Provenance: each value below was estimated by a machine-learned model emulating the named method, and none was calculated or measured. Some random noise has been added.

For the pair binding energy of a defect pair in ZrO2 (P21/c) with Hf at an interstitial site next to Sb at a site normally held by O (remark: all defects neutral), ML-estimated HSE06 yields 2.16 eV.
Modelling Cu(111) in contact with β-YF3-type YF3(010) across an interface containing 12.7 atoms of F per square nanometre (remark: this method failed a lab check: a work of adhesion's change between two substrates) with ML-estimated r2SCAN+rVV10, one finds that the film-substrate work of separation (including relaxation, with the impurity remaining on the surface where it is more stable) is 0.4 J/m2.
At the ML-estimated HSE06 level, the neutral-state binding energy for the Al-on-Ga substitution in the first coordination shell of an empty O lattice site in crystalline InGaZnO4, with Ga and Zn ordered in rows is -0.3 eV.
Entry for an interface between amorphous Zn0.7Zr0.3O1.3 and Si(001) containing Sb on the Si sublattice (remark: an idealized interface; a learned potential made the glass): ML-estimated r2SCAN best-site segregation energy = -0.3 eV.
Property: pairing energy (isolated neutral defects minus neutral pair, positive if bound); system: an adsorbed H atom as a nearest neighbour of an added Na atom on top of the layer in monolayer MoS2; ML-estimated HSE06 value: 1.4 eV.
Modelling the vanadium-on-Si substitution next to a single Ru interstitial in SiGe (F-43m) with ML-estimated HSE06, one finds that the neutral complex binding energy is 1.6 eV.
For a layer of In(101) on a substrate of YAlO3(100) (orthorhombic perovskite structure) with 11.4 atoms/nm² of Zr sandwiched between them (remark: not checked against measurements), ML-estimated r2SCAN gives the separation energy per unit area (after relaxation, impurity kept on the side that minimizes the energy) as about 2.5 J/m².
For reference, the ML-estimated HSE06 defect-pair binding energy (all species neutral, positive for attraction) for SiGe containing the Si vacancy and Hf at a site normally held by Si as nearest neighbours is 2.79 eV.
The ML-estimated HSE06 number for the trapping energy (energy released when the neutral cluster binds one more neutral interstitial) of the Li_i defect trapped by a vacancy whose nearest neighbours include two Be in germanium is about 1.7 eV.
Turning to Ga on a host lattice site sitting between the YGe film and the Si(110) surface (remark: an idealized interface), the ML-estimated r2SCAN bulk-to-interface segregation energy amounts to -0.66 eV.
The short answer is that the ML-estimated HSE06 neutral complex binding energy for an interstitial F atom with a single Sc interstitial as its nearest neighbour in fluorite CaF2 is 6.6 eV.
If ML-estimated HSE06 is used for an interstitial Ni atom and an extra Cu atom between lattice sites in adjacent positions in the rutile TiO2 lattice, the resulting pair dissociation energy (energy needed to split the neutral pair into isolated neutral defects) is 0.0 eV.
